A fitted model's guesses (not calculations)

Task: estimate the ML-r2SCAN result for HgLiPb2 (P4/mmm).
Answer: 33 component of the elastic stiffness tensor in Voigt notation 51 GPa